Estimates from a network trained on simulations for materials that may not exist (not first-principles results)

Q: What does ML-r²SCAN+rVV10 give for amorphous Si-W-O (cation ratio Si:W = 69:31) (remark: a learned potential made the glass)?
A: The Young's modulus (Y) is 49 GPa.

Task: estimate the ML-r²SCAN+rVV10 result for amorphous Zr83H17 at 2.332 g/cm³ (remark: a learned potential made the glass).
Answer: Young's modulus (Y) 80 GPa

Q: What does ML-r²SCAN+rVV10 give for amorphous (B0.94La0.06)2O3 (remark: a learned potential made the glass)?
A: The Young's modulus (Y) is 39 GPa.

Task: estimate the ML-r²SCAN+rVV10 result for amorphous Hf84Ge16 oxide (remark: a learned potential made the glass).
Answer: Young's modulus (Y) 137 GPa